Q: What does ML-r2SCAN give for the neutral fluorine vacancy in Bi2 F8 Sr1 (C2/m) (at the F-rich extreme)?
A: The formation energy is 5.0 eV.

Q: What does ML-r2SCAN give for the neutral nitrogen vacancy in B2 Co2 La3 N3 (I4/mmm) (at the N-rich extreme)?
A: The formation energy is 2.5 eV.

Task: estimate the ML-HSE06 result for carbon replacing phosphorus in Ca1 P2 Sr1 (P-62m) (remark: further charges may be stable).
Answer: transition level above valence band (0/-1) 1.0 eV

Task: estimate the ML-PBEsol+U result for La2 Mg1 O6 Zr1 (R-3) (remark: without LO-TO splitting).
Answer: highest zone-center phonon frequency 694 cm⁻¹

Task: estimate the ML-r2SCAN result for YAu5 (P6/mmm) (remark: without LO-TO splitting).
Answer: highest zone-center phonon frequency 186 cm⁻¹

Q: What does ML-r²SCAN with HSE06's shift give for In15As30Te55 glass (at.%) (remark: a learned potential made the glass; this method failed a lab check)?
A: The predicted Tauc gap is 0.7 eV.

Task: estimate the ML-HSE06 result for a (010) slab of As1 Ge1 Mg1 P1 (Cc) (from the bulk band edges).
Answer: ionization potential 5.5 eV

Task: estimate the ML-r²SCAN+rVV10 result for InTe3As (P63/mcm).
Answer: predicted band gap 0.0 eV

Task: estimate the ML-HSE06 result for Ca1 I8 Na6 (Fm-3m).
Answer: predicted band gap 4.9 eV

Q: What does ML-r²SCAN+rVV10 give for amorphous Zn58Sn26Ag16 oxide (remark: a learned potential made the glass)?
A: The Young's modulus is 96 GPa.

Task: estimate the ML-r²SCAN+rVV10 result for a Re(0001) contact to monolayer PtS2.
Answer: unrelaxed work of separation 2.0 J/m²

Q: What does ML-r²SCAN+rVV10 give for a (01-18) slab of Ba3 In2 Se6 Sr2 (R-3m)?
A: The ionization potential is 3.8 eV.